Surrogate-model predictions

Pm-3m ScRh3(100) on I4/mmm Ca4Bi2O(001) by estimated r2SCAN+rVV10 (remark: this method failed a lab check: work of separation) -> work of separation 1.81 J/m²
Ag2GeS3(100) with an YH2(111) overlayer by estimated r2SCAN+rVV10 (remark: this method failed a lab check: work of separation) -> work of separation 1.4 J/m²
Cmcm Y3Ge4(001) on R3m NiS(11-20) by estimated r2SCAN+rVV10 -> work of separation 2.07 J/m²
NbGa3(001) with a ZrSi2(001) overlayer by estimated r2SCAN+rVV10 -> work of separation 3.03 J/m²
P-3m1 Ag2F(01-11) on R-3m PdCoO2(0001) by estimated r2SCAN+rVV10 -> work of separation 2.57 J/m²
PbS(100) with an YPd3(111) overlayer by estimated r2SCAN+rVV10 (remark: this method failed a lab check: work of separation) -> work of separation 1.68 J/m²
Ce(111) on LaGaO3(120) (orthorhombic perovskite structure) by estimated r2SCAN+rVV10 (remark: this method failed a lab check: a work of adhesion's change between two substrates) -> work of separation 2.47 J/m²
InN(10-10) with a cubic TaN(100) overlayer by estimated r2SCAN+rVV10 (remark: this method failed a lab check: work of separation) -> work of separation 2.3 J/m²
Ta2N(0001) with a RhSi(110) overlayer by estimated r2SCAN+rVV10 -> work of separation 4.49 J/m²
P-3m1 SrZn2P2(10-11) on P42/mmc PtS(110) by estimated r2SCAN+rVV10 -> work of separation 1.46 J/m²
C2/m Pt3Si(110) on Pm-3m TaIr3(111) by estimated r2SCAN+rVV10 -> work of separation 4.82 J/m²
Sr-terminated SrZrO3(101) covered by Au(111) by estimated r2SCAN+rVV10 (remark: this method failed a lab check: a work of adhesion's change between two substrates) -> work of separation 0.85 J/m²
K2SnCl6(111) with an YGa2(11-20) overlayer by estimated r2SCAN+rVV10 (remark: this method failed a lab check: work of separation) -> work of separation 1.06 J/m²
Ag2SO4(001) with a MnPS3(001) overlayer by estimated r2SCAN+rVV10 -> work of separation 0.42 J/m²
Be(0001) with a Pd(111) overlayer by estimated r2SCAN+rVV10 -> work of separation 4.66 J/m²
LaSF(101) with a CoGe(001) overlayer by estimated r2SCAN+rVV10 (remark: this method failed a lab check: work of separation) -> work of separation 1.64 J/m²